These calculated values have been blurred a little, so none is exact

anatase TiO₂, Mg_{Ti}–Hᵢ center; approximate HSE06 (remark: the host may rearrange around Mg_Ti–H_i(+1)); transition level ε(+/−) measured from the VBM 1.44 eV
monoclinic ZrO₂ [#14], Sc_{Zr}–V_{O} center; approximate HSE06; complex binding energy (EF at midgap, > 0 is attractive) 0.56 eV